Output of a DFT surrogate for real and hypothetical materials.

a-Sn4Si11Se85; ML-r2SCAN+D3 (remark: a learned potential made the glass); predicted electronic band gap ignoring tail states: 1.66 eV
a-Si0.57Sr0.2Sc0.19Ti0.04O1.37N0.223; ML-r²SCAN (remark: a learned potential made the glass); predicted electronic gap counting tail states: 3.20 eV
amorphous Si91La9 oxide; ML-r²SCAN (remark: a learned potential made the glass); predicted electronic gap counting tail states: 4.76 eV
a-Si7Sb6S87; ML-r2SCAN+D3 (remark: a learned potential made the glass); predicted electronic band gap ignoring tail states: 2.21 eV
amorphous Ge85Sc15 oxide; ML-r²SCAN (remark: a learned potential made the glass); predicted electronic gap counting tail states: 3.65 eV
a-Ge29Si17Te12Se42; ML-HSE06 (remark: a learned potential made the glass); predicted electronic band gap ignoring tail states: 1.92 eV
a-(Ta2O5)0.37(Al2O3)0.34(Y2O3)0.29; ML-r²SCAN (remark: a learned potential made the glass); predicted electronic gap counting tail states: 4.00 eV
a-Si12As8Se80; ML-HSE06 (remark: a learned potential made the glass); predicted electronic band gap ignoring tail states: 2.39 eV
a-Al15Ge17Te39Se29; ML-r2SCAN+D3 (remark: a learned potential made the glass); predicted electronic band gap ignoring tail states: 1.22 eV
amorphous Al52Si45La3 oxynitride with 40% N; ML-HSE06 (remark: a learned potential made the glass); predicted electronic gap counting tail states: 4.23 eV
a-(SiO2)0.857(La2O3)0.12(Ta2O5)0.023; ML-r²SCAN (remark: a learned potential made the glass); predicted electronic gap counting tail states: 4.42 eV
a-(Al2O3)0.726(MgO)0.177(Sc2O3)0.044(SiO2)0.053; ML-HSE06 (remark: a learned potential made the glass); predicted electronic gap counting tail states: 5.20 eV